These calculated values have been blurred a little, so none is exact.

Approximate r2SCAN with HSE06 band edges puts the electron Schottky barrier for InP(001) with a ScZn overlayer (remark: this method failed its lab check) at about 0.06 eV.
Note that the approximate r²SCAN segregation free energy at grain boundaries (ΔF_seg) for the Cr impurity in Pt at T = 900 K is 0.10 eV.
With the approximate r²SCAN functional, the conduction band offset (In0.5Ga0.5P relative to GaAs) for the In0.5Ga0.5P/GaAs(001) heterojunction works out to about 0.27 eV.
Applied to Fe_Ga–Sn_Ga in hexagonal GaN, approximate HSE06 gives the association energy (positive = bound) for neutral pair from neutral constituents as about 1.4 eV.
The predicted vacancy–solute binding energy (positive values indicate attraction) for vacancy-mediated Ta diffusion on the Au sublattice in Au (No. 225, fcc), using approximate r²SCAN, is about 0.09 eV.
With exchange and correlation described by approximate r2SCAN with HSE06 band edges, the hole Schottky barrier for ZnSe(110) with a NbN overlayer (remark: this method failed a lab check: a barrier's change between two contacts on one III–V crystal; this method failed a lab check: a barrier's change between two nitrides or other such compounds on Si or Ge) is 1.43 eV.
System: the Co Σ9(221) GB (2× supercell) with interstitial S at site 1 and substitutional F at the small-volume site; functional: approximate r²SCAN; segregation energy per defect: -1.34 eV.
Approximate HSE06 association energy (positive = bound) for neutral pair from neutral constituents for As_Si–P_Si in 4H-SiC (No. 186): about -0.35 eV.
Approximate HSE06 predicts the metastable (+2/+1) double donor level above the valence band for S_O–O_i in m-HfO2 (remark: S_O–O_i(+2) has rearranged away from the named sites) to be about 4.2 eV.
Result for the Sb_Si point defect in layer 2 of Si0.5Ge0.5/a-Ti0.62(Si,Ge)0.38 interface sample 2 (site 3, coordination environment: 1 Ti, 2 Ge, 2 Si), approximate r2SCAN (VASP, relaxed) level, change in electron Schottky barrier height: about 0.05 eV.
The short answer is that the approximate r2SCAN+rVV10 with HSE06 band edges valence band offset (BaBr2 relative to Ba3W2O9) for Pnma BaBr2(100) on R-3c Ba3W2O9(01-12) is about -0.33 eV.
The approximate r2SCAN (Ansatz, on a learned potential's structure, mesh ang: 24) segregation energy per defect for a Σ3(112) GB in W with Si segregated to the small-volume substitutional site is -0.42 eV.
